Ni<sub>4</sub>In<sub>4</sub>MnLuSr (R3m) by ML-DFT-r2SCAN => electron-phonon resistivity at 300 K 29.2 μΩ·cm
KZnN<sub>3</sub>O<sub>6</sub> (C2/m) by ML-DFT-r2SCAN => total (electronic + ionic) dielectric constant 6.6
Tl<sub>3</sub>Ta<sub>3</sub>LiRbO<sub>12</sub> (Pnma), (001)-oriented surface by ML-DFT-r2SCAN => surface energy σ 0.74 J/m^2
WTa<sub>2</sub>Mg<sub>4</sub>O<sub>12</sub> (R-3), 300 K by ML-DFT-r2SCAN => isotopically pure κ<sub>ph</sub> 6.3 W/(m·K)
CeTiO3Cl (C2/m) by ML-r2SCAN+U => shear modulus 37.0 GPa
Pd<sub>2</sub>Ru<sub>3</sub> (R-3m), (0001)-oriented surface by ML-DFT-r2SCAN => adsorption energy E<sub>ads</sub> of Cl at the r2SCAN level -0.72 eV
Mo<sub>2</sub>Fe<sub>2</sub>CdO<sub>10</sub> (P2<sub>1</sub>/c) by ML-r2SCAN+U => average electron effective mass 15.6 m_e
Ga<sub>6</sub>Fe<sub>6</sub>Cr (Immm), (010)-oriented surface by ML-DFT-r2SCAN => adsorption energy E<sub>ads</sub> of N at the r2SCAN level -0.56 eV
a-AlSiH (atomic ratio Al:Si:H = 51:18:31, 2.170 g/cc) by ML-r2SCAN+rVV10 (remark: a learned potential made the glass) => formation energy E<sub>f</sub> 0.06 eV per atom
Cu<sub>5</sub>Ta<sub>3</sub>Er<sub>2</sub>Ge<sub>5</sub> (P3m1), (01-11)-oriented surface by ML-DFT-r2SCAN => surface energy σ 1.70 J/m^2
hexagonal CrSb(10-11) contact on monoclinic AlGa<sub>3</sub>N<sub>4</sub>(010) [wurtzite (11-20)] by ML-r2SCAN+rVV10 with HSE06 band edges (remark: this method failed a lab check) => Schottky barrier height for electrons 1.40 eV
FeCu<sub>3</sub>Na<sub>4</sub>O<sub>8</sub> (R-3m), (Fe_Na + Na_Fe) defect complex, charge: 0 by ML-DFT-r2SCAN => energy cost of swapping two nearby atoms 1.51 eV